Estimates for ideal, clean interfaces

Crystal; Theory; Remark; Work of separation W_sep [J/m2]
Pnma CaZrO3(010) on Pm-3m KMgF3(100); ML-estimated r2SCAN+rVV10; -; 1.97
P6/mmm NbAu2(10-10) on P-31m Ta2N(0001); ML-estimated r2SCAN+rVV10; -; 5.48
Ir(001) on HfSi2(111) (C49 structure); ML-estimated r2SCAN+rVV10; this method has passed no lab check, and failed one on pairs that react; 5.31
tetragonal HfH2(101) covered by cubic LaCd(110); ML-estimated r2SCAN+rVV10; -; 1.7
Pm-3m YAg(110) on P4/mbm Mo3B2(110); ML-estimated r2SCAN+rVV10; -; 3.87
hexagonal Zr5Al3C(10-10) covered by orthorhombic Hf3AlN(001); ML-estimated r2SCAN+rVV10; -; 2.96
Pnnm Pd2B(110) on P63/mmc Zn(0001); ML-estimated r2SCAN+rVV10; -; 2.29
trigonal Cs2PtC2(11-20) covered by β-W(100); ML-estimated r2SCAN+rVV10; this method failed a lab check: work of separation; 1.74
hexagonal MnSb(10-11) covered by fcc Al(111); ML-estimated r2SCAN+rVV10; -; 1.85
cubic BaS(100) covered by tetragonal Rb2HgO2(001); ML-estimated r2SCAN+rVV10; -; 0.25
orthorhombic Rb2S3(110) covered by hexagonal NiSb(10-11); ML-estimated r2SCAN+rVV10; this method failed a lab check: work of separation; 0.92
Pm-3m RuAl(100) on Cmcm LaRh(010); ML-estimated r2SCAN+rVV10; -; 3.21
MAX-phase Ti2GaN(10-10) covered by orthorhombic Ti3B4(001); ML-estimated r2SCAN+rVV10; -; 2.69
I-42d ZnCN2(110) on I41/a CaMoO4(101); ML-estimated r2SCAN+rVV10; -; 0.97
body-centered tetragonal In(110) covered by D03 LaMg3(100); ML-estimated r2SCAN+rVV10; -; 1.76
Pm-3m Cu3Au(100) on Fd-3m Si(100); ML-estimated r2SCAN+rVV10; this method failed a lab check: work of separation; 3.84
cubic AuZn(111) covered by orthorhombic Pt3Ge2(100); ML-estimated r2SCAN+rVV10; -; 2.8
Y(0001) on Al-ended Ti2AlC(0001) (211 MAX structure); ML-estimated r2SCAN+rVV10; this method has passed no lab check, and failed one on pairs that react; 2.67
rhombohedral Ba2NF(01-12) covered by orthorhombic AuSn4(110); ML-estimated r2SCAN+rVV10; this method failed a lab check: work of separation; 1.38
bcc Ta(111) covered by C15 ScNi2(111); ML-estimated r2SCAN+rVV10; -; 5.53
1:2 ordered perovskite Ba3MgNb2O9(11-20) covered by tetragonal BaTiO3(110); ML-estimated r2SCAN+rVV10; -; 1.95
monoclinic LuNbO4(010) covered by orthorhombic Sr3GeO(010); ML-estimated r2SCAN+rVV10; -; 1.16
tetragonal Ba4As2O(110) covered by hexagonal Tc(10-10); ML-estimated r2SCAN+rVV10; this method failed a lab check: work of separation; 1.53
TiSi2-type RuAl2(001) covered by hexagonal Ru(0001); ML-estimated r2SCAN+rVV10; this method failed a lab check: work of separation; 4.78
tetragonal AgGaS2(101) covered by half-Heusler NbFeSb(100); ML-estimated r2SCAN+rVV10; -; 1.85
orthorhombic HfSi2(021) covered by hexagonal Zr5Si3(10-10); ML-estimated r2SCAN+rVV10; -; 3.36
Pnnm FeAs2(010) on R-3c NdAlO3(11-20); ML-estimated r2SCAN+rVV10; -; 0.99
monoclinic NdSe2(10-2) covered by cubic Mg2Sn(111); ML-estimated r2SCAN+rVV10; -; 0.91
tetragonal Mo3B2(100) covered by D022 NbGa3(001); ML-estimated r2SCAN+rVV10; -; 4.21
D0a TaNi3(010) covered by δ-NbN(100); ML-estimated r2SCAN+rVV10; -; 4.2
I41md TaAs(101) on I41md NbP(103); ML-estimated r2SCAN+rVV10; -; 2.29
orthorhombic BaI2(101) covered by fcc Cu(110); ML-estimated r2SCAN+rVV10; this method failed a lab check: work of separation; 0.7